Surrogate-model predictions

With ML-predicted r2SCAN+rVV10, we obtain for P212121 KAs(001) on Pn-3m SiC2N4(100) an interface separation energy of 0.98 J/m2.

With ML-predicted r2SCAN+rVV10, we obtain for the IrO₂(101) [P4₂/mnm]/InGaAs₂(100) [P-4m2] [zincblende (110)] interface (remark: this method failed a lab check: work of separation) an interface separation energy of 1.55 J/m2.